According to ML-r2SCAN and r2SCAN+rVV10, CaLaAgSe2S (space group Cmcm) has an electronic permittivity of 6.75. According to ML-r2SCAN, a Fe3Si/a-Al2O3 stack (remark: a learned potential made the glass) has a unrelaxed work of separation of 1.40 J/m². According to ML-r2SCAN, O64SbSr24V15 (space group R3m) has a hole mass of 16.5 m_e. According to ML-HSE06, lithium substituting for strontium (Li_Sr) in Ba2O6SrTe (space group R-3) (remark: further charges may be stable) has a transition level above valence band (0/-1) of 0.67 eV. According to ML-r2SCAN+rVV10, AsB4Sb3 (space group P63mc) has a formation energy of 0.10 eV per atom. According to ML-HSE06 + spin-orbit coupling, the In0.875Ga0.125As–In0.25Al0.25Ga0.5As0.3125Sb0.6875 heterointerface, (001) orientation, at the in-plane lattice constant of In0.5Al0.5As0.5P0.5 (remark: this method failed a lab check) has a hole barrier from the first layer into the second of -0.51 eV. At the ML-r2SCAN level, CaGa2O6Si (space group P321) shows a formation energy of -2.65 eV per atom. At the ML-r2SCAN+rVV10 with HSE06 band edges level, Cu(111) on YF3(001) (β-YF3 structure) shows an electron barrier of 4.50 eV. According to ML-r2SCAN+rVV10, the NdS(100) [Fm-3m]/WB(001) [I41/amd] interface (remark: this method failed a lab check) has a work of separation of 1.97 J/m². At the ML-r2SCAN+rVV10 level, the (01-12) surface of SrZnO2 (space group P3121) shows an ionization energy of 4.81 eV. According to ML-r2SCAN+U, LuO6V2(011) surface (space group P-1) (from the bulk band edges) has an ionization energy of 6.65 eV. At the ML-r2SCAN+rVV10 level, Rb2Te5 (space group Cmcm) (calculated at 300 K) shows an isotopically pure lattice thermal conductivity of 0.57 W/(m K).